Estimates, from a fitted model

Columns: ML-estimated fundamental band gap [eV]; ML-estimated tensile modulus [GPa]; ML-estimated bulk modulus K [gigapascals]
BaTl2GeS4 = 2.5 33.0 28.2
Li3MgGa2H3S7 = 4.0 37.8 28.0
Li4Co0.02Mn0.98SbO6 = 2.4 162 104
Bi0.9La0.1VO4 = 2.7 88 79
CsTiP0.3As0.7O5 = 3.3 116 77
Al0.94Ga0.06Sb2 = 0.68 68 47.8
Ag0.5Cu2.5PS4 = 2.4 78 85
In0.41Ga0.59As = 0.8 90 67
Pt(CuS)2 = 0.8 84 97
Ag3SeBr = 0.8 31.4 44.3
Na2GeSeO6 = 4.3 96 69
BaH2Se2N2Cl2O2 = 3.9 24.0 19.8
Zn0.01Ga0.99As0.99S0.01 = 1.4 108 73
LiPrTe2 = 1.6 49.1 33.7
HfTa0.3P0.7N3 = 2.6 263 209
KNbP3N7 = 3.0 133 74
Ba2As1.63Fe0.37S5 (space group P21) = 1.6 41.3 33.9
O2Ga2As3 = 1.5 65 44.3
Te0.9Se0.1 = 0.47 41.1 20.3
CuGa0.5Al0.5S2 = 2.9 95 96
Rb2OsCl6 = 1.8 18.3 15.3
BiMgSb3 = 0.13 51 38.4
Cu1.95Zn1.1Sn0.96Se3.76S0.24 = 1.0 67 63
ZnCo2MoO7 = 1.9 107 97
Sr3N2 = 1.0 69 61
La0.95Y0.05CoO3 = 0.50 189 150
Sr0.06Ca2.94ZnRu2O9 (space group No. 194) = 1.2 154 140
ScZn0.45Cd0.55F5 = 7.6 89 76
Cs4KBiCl8 = 3.6 18.2 14.6
InAg1.73Li0.02Sb5.75Se11 = 0.9 37.4 34.8
Cu2.88Ag0.12AsS4 = 1.3 79 79
CsLa0.2Bi0.8GeS4 = 2.1 30.7 21.0